Surrogate-model predictions

YF3 (Pnma), N_i with charge -1, orthorhombic by estimated HSE06 → kinetic barrier to long-range diffusion 0.9 eV
Ga2O3 (C2/m), vacancy-mediated Cu diffusion, β-phase, on Ga's site, paired with a vacancy of Ga, charge -4 by ML-estimated HSE06 → migration barrier 1.85 eV
BN (P63/mmc), Al interstitial in charge state 0, hexagonal by ML-predicted HSE06 → migration barrier 0.4 eV
orthorhombic NiSi, vacancy-mediated Mg_Si (V_Si partner) by estimated r2SCAN → migration energy 1.95 eV
monoclinic HfO2, interstitial vanadium diffusion, 5+ charge state by surrogate r2SCAN → migration barrier 2.17 eV
Si2N2O (Cmc21), Ga on interstitial sites in the +3 charge state, orthorhombic by estimated r2SCAN → migration barrier 0.73 eV
Al2O3, mobile interstitial Mn in the +2 charge state, corundum by ML-HSE06 → migration energy 3.45 eV
WSe2 (P63/mmc), diffusing As interstitials [0], bulk 2H by ML-r2SCAN → migration energy 0.94 eV
zinc-blende ZnSe, +1 state of I atom at an interstitial site by surrogate HSE06 → migration barrier 0.77 eV
ZnO, Fe on the Zn site paired with a Zn vacancy carrying total charge -2, wurtzite by ML-estimated r2SCAN → migration barrier 1.01 eV
InGaAs2 (P-4m2), migration of interstitial Sn, ordered zinc-blende, charge +4 by ML-HSE06 → long-range migration barrier 1.51 eV
SiC (P63mc), Ta interstitial in the +3 charge state, 4H by surrogate r2SCAN → long-range migration barrier 2.27 eV
Si (Fd-3m), Al_int with charge 0, diamond-cubic by ML-estimated r2SCAN → activation energy for migration 1.34 eV
In2O3, +1 state of the As interstitial, bixbyite by estimated r2SCAN → activation energy for migration 1.21 eV
GaP (F-43m), P-site Si with an adjacent P vacancy [0], zinc-blende by surrogate r2SCAN → energy barrier for diffusion (excluding formation) 2.72 eV
CaF2 (Fm-3m), Ca-site Si with an adjacent Ca vacancy in the -2 charge state, fluorite-type by ML-estimated r2SCAN → migration energy 1.81 eV
ZnTe, As on interstitial sites with charge +1, zinc-blende by ML-estimated r2SCAN → hopping barrier for long-range diffusion 0.38 eV
TiO2, P(i) with charge +3, anatase by ML-predicted r2SCAN → energy barrier for diffusion (excluding formation) 1.73 eV
La2O3 (P-3m1), Cl migration by the interstitial mechanism, hexagonal, charge +1 by ML-estimated r2SCAN → long-range migration barrier 1.15 eV
bixbyite Sc2O3, Ni_i with charge +1 by ML-predicted r2SCAN → energy barrier for diffusion (excluding formation) 1.08 eV
rhombohedral YOF, interstitial Si atoms [-2] by ML-predicted r2SCAN → migration enthalpy 1.62 eV
InP, Cl(P) diffusing via V(P) in charge state +1, zinc-blende by ML-r2SCAN → long-range migration barrier 2.17 eV
MoS2 (P63/mmc), vanadium migration by the interstitial mechanism, bulk 2H, charge 0 by surrogate r2SCAN → migration barrier 1.29 eV
tetragonal ZrO2, -1 state of substitutional N on the O sublattice diffusing with a O vacancy by ML-predicted r2SCAN → migration enthalpy 2.29 eV
LiTaO3 (R3c), interstitially diffusing Lu carrying total charge +1, rhombohedral by estimated HSE06 → migration barrier 1.9 eV
AlN (P63mc), interstitial C diffusion, wurtzite, charge +4 by ML-r2SCAN → migration barrier 1.92 eV
WS2, interstitial Bi in the +1 charge state, bulk 2H by ML-r2SCAN → activation energy for migration 1.25 eV
cadmium(II) telluride (CdTe) (F-43m, #216), interstitial vanadium diffusion, zinc-blende, singly positive by estimated HSE06 → migration barrier 0.74 eV
InGaZnO4 (P2/m), Ar_i in the 0 charge state, ordered crystalline by estimated HSE06 → migration barrier 0.96 eV
CoSi2 (Fm-3m), vacancy-mediated H diffusion, fluorite-type, on Co's site, paired with a vacancy of Co by surrogate r2SCAN → activation energy for migration 2.37 eV
fcc Ag, In on the Ag site paired with a Ag vacancy by surrogate r2SCAN → migration enthalpy 0.68 eV
BeO (P63mc), migration of interstitial Te, wurtzite, charge +6 by ML-r2SCAN → kinetic barrier to long-range diffusion 4.36 eV